Approximate values from a learned model.

Compound & Symmetry & Method & Electron band mass [m₀] \\
\hline
ReDy$_{3}$O$_{7}$ & C222$_{1}$ & ML-r²SCAN & 2.8 \\
C$_{8}$H$_{8}$O$_{14}$P$_{2}$Sn$_{4}$ & P2$_{1}$/c & ML-r²SCAN+rVV10 & 4.8 \\
Rb$_{3}$NaSe$_{2}$O$_{8}$ & C2/c & ML-r²SCAN & 0.56 \\
V3Cr3PN5O6 & Pnma & ML-r²SCAN+U & 3.7 \\
La3MoO6 & P-1 & ML-r²SCAN & 1.97 \\
Sc$_{5}$Tl$_{3}$O$_{12}$ & R3 & ML-r²SCAN & 0.46 \\
Ba2ZnTi3O9 & P4/mmm & ML-r²SCAN+rVV10, without spin-orbit coupling, over all directions & 0.76 \\
MnInK$_{2}$F$_{6}$ & Pmmn & ML-r²SCAN+U & 1.20 \\
SnZnLi$_{2}$Se$_{4}$ & I$\bar{4}$2m & ML-r²SCAN+rVV10 & 0.247 \\
Ti$_{3}$Si$_{9}$Mo$_{3}$WO$_{32}$ & P1 & ML-r²SCAN+U & 22.1 \\
ScSnTaO6 & P2221 & ML-r²SCAN & 1.27 \\
InC12H12 & P21212 & ML-r²SCAN & 2.17 \\
Mo$_{2}$LaSrO$_{8}$ & I$\bar{4}$ & ML-r²SCAN+U & 4.5 \\
Bi$_{2}$Zn$_{2}$VSb$_{2}$TeO$_{14}$ & Cm & ML-r²SCAN+U & 1.69 \\
CuBe3AlO5 & P63mc & ML-r²SCAN & 0.76 \\
C$_{22}$H$_{46}$N$_{6}$S$_{2}$ & Pm & ML-r²SCAN+rVV10 & 3.5 \\
calcium tellurite & Pc & ML-HSE06 with spin-orbit coupling where it matters, over all directions & 1.64 \\
RbSrF3 & P4/mbm & ML-r²SCAN & 0.52 \\
HgCs$_{4}$I$_{6}$ & P4/mnc & ML-r²SCAN+rVV10 & 0.54 \\
Ag$_{3}$GdB$_{2}$O$_{6}$ & P2$_{1}$/c & ML-r²SCAN & 0.56 \\
PuBrI$_{3}$ & Cmcm & ML-r²SCAN+rVV10 & 7.6 \\
C$_{11}$H$_{15}$As$_{5}$O$_{2}$ & P$\bar{1}$ & ML-r²SCAN+rVV10 & 2.8 \\
Li$_{2}$SCl$_{8}$ & P$\bar{1}$ & ML-r²SCAN+rVV10 & 1.86 \\
Cd$_{4}$MgS$_{5}$ & C2 & ML-r²SCAN+rVV10 & 0.204 \\